Within ML-r2SCAN+rVV10, Pr3AuN (Cm) is found to have an ε2 at 5 eV excluding the intraband (Drude) term of 6.9.
Within ML-r2SCAN meta-GGA, Ba3La8Ce3Ga8Si7 (P6_3/mmc) is found to have an ε2 at 5 eV excluding the intraband (Drude) term of 7.8.
Within ML-r2SCAN meta-GGA, SrCa4Ga16Rh6 (Amm2) is found to have an ε2 at 5 eV excluding the intraband (Drude) term of 7.4.
Dy3SnC (Pm-3m) was studied in ML-r2SCAN meta-GGA, where its ε2 at 5 eV excluding the intraband (Drude) term equals 8.1.